Estimated by a model fitted to DFT

Formula	Method	Remark	Interfacial work of separation [J m-2]
P4/mmm FePt(100) on P4/nmm LaCuOS(102)	ML-predicted r2SCAN+rVV10	this method failed a lab check: work of separation	2.07
Pm-3m LaSn3(110) on P42/mnm IrO2(100)	ML-predicted r2SCAN+rVV10	-	3.05
film of Pm-3m HfRu(100) on P4/mmm K2PdCl4(111)	ML-predicted r2SCAN+rVV10	this method failed a lab check: work of separation	2.65
film of R-3m CsICl2(11-20) on P6_3/mmc InSe(0001)	ML-predicted r2SCAN+rVV10	-	0.19
film of P-62m Pt2Ge(10-10) on P4/nmm HfSiS(001)	ML-predicted r2SCAN+rVV10	-	1.21
film of P4bm Ba2TiSi2O8(100) on Pnma BaCO3(100)	ML-predicted r2SCAN+rVV10	-	1.08
film of P-43m Cu3TaSe4(110) on Fm-3m Li3Sb(110)	ML-predicted r2SCAN+rVV10	-	0.98
film of Pm-3m PdCu3(110) on Cmc2_1 Bi2GeO5(100)	ML-predicted r2SCAN+rVV10	this method failed a lab check: work of separation	1.4
film of Pm-3m VTc(111) on Pmn2_1 Cu2ZnSiS4(010)	ML-predicted r2SCAN+rVV10	this method failed a lab check: work of separation	2.24
film of P4/mmm NbIr(101) on Pbam PbZrO3(011)	ML-predicted r2SCAN+rVV10	this method failed a lab check: work of separation	2.19
film of Fm-3m Mg2Ge(110) on I-42d AgGaTe2(110)	ML-predicted r2SCAN+rVV10	-	1.38
film of Immm RbO(011) on R-3m B6P(10-11)	ML-predicted r2SCAN+rVV10	-	0.56
Pnma SrCaGe(100) on P-3m1 Ba5Ta4O15(0001)	ML-predicted r2SCAN+rVV10	-	1.07
Fm-3m NiSi2(110) on Pm-3m YPd3(100)	ML-predicted r2SCAN+rVV10	-	3.29
film of P6/mmm CoSn(10-10) on P6_3mc BeO(10-10)	ML-predicted r2SCAN+rVV10	this method failed a lab check: work of separation	1.06
Fe(110)/tugarinovite-structured WO2(100)	ML-predicted r2SCAN+rVV10	this method has passed no lab check, and failed one on pairs that react	2.57
Im-3m W(110) on Fm-3m Ni(111)	ML-predicted r2SCAN+rVV10	-	5.57
film of P-3m1 PtSe2(0001) on Fm-3m Ir(100)	ML-predicted r2SCAN+rVV10	-	2.02
film of Pm-3m YPt3(110) on Fm-3m Rb2Se(110)	ML-predicted r2SCAN+rVV10	this method failed a lab check: work of separation	1.52
film of Pa-3 PdSb2(111) on Pm-3m TbMg(111)	ML-predicted r2SCAN+rVV10	-	2.92
P63mc GaN(10-10) on Ibam Ba2ZnAs2(110)	ML-predicted r2SCAN+rVV10	-	0.89
P63mc MoN(10-11) on Fm-3m Pt(110)	ML-predicted r2SCAN+rVV10	-	4.07
Ca(111) on VSi-ended V3Si(001) (A15 structure)	ML-predicted r2SCAN+rVV10	this method has passed no lab check, and failed one on pairs that react	2.39
film of P6_3/mcm Y5Si3(10-10) on Cmcm FeAl6(100)	ML-predicted r2SCAN+rVV10	-	2.7
Fd-3m LaRu2(100) on C2221 Y3TaO7(010)	ML-predicted r2SCAN+rVV10	this method failed a lab check: work of separation	2.15
film of I4/mcm Mo2B(101) on P6_322 Ni3N(10-11)	ML-predicted r2SCAN+rVV10	-	5.56
Fm-3m Co2FeAl(100) on P63/mmc WS2(0001)	ML-predicted r2SCAN+rVV10	this method failed a lab check: work of separation	1.75
Cu3Au(111)/anti-CdI2-structured Nb2C(01−11)	ML-predicted r2SCAN+rVV10	this method has passed no lab check, and failed one on pairs that react	3.05
film of Fddd RuAl2(101) on Imm2 SrSi6N8(010)	ML-predicted r2SCAN+rVV10	-	2.39
film of P4/mbm V3B2(201) on F-43m GaAs(100)	ML-predicted r2SCAN+rVV10	this method failed a lab check: work of separation	2.71
film of R-3m Sr2NBr(0001) on R-3m NaTmS2(0001)	ML-predicted r2SCAN+rVV10	-	0.3
film of Pnma Co2Si(001) on Pm-3n Mo3Ge(100)	ML-predicted r2SCAN+rVV10	-	4.61